Q: What does ML-r²SCAN+rVV10 give for Ir in dilute solid solution in rhombohedral Ni (space group R$\bar{3}$m, no. 166)?
A: The heat of solution from its element is 0.21 eV.

Task: estimate the ML-r²SCAN+rVV10 result for Bi in dilute solid solution in rhombohedral Sb (space group R$\bar{3}$m, no. 166).
Answer: heat of solution from its element 0.19 eV

Q: What does ML-r2SCAN meta-GGA give for Al in dilute solid solution in tetragonal Sn (space group I4$_{1}$/amd, no. 141)?
A: The heat of solution from its element is 0.38 eV.

Task: estimate the ML-r2SCAN meta-GGA result for In in dilute solid solution in cubic Mn (space group I$\bar{4}$3m, no. 217).
Answer: heat of solution from its element -0.15 eV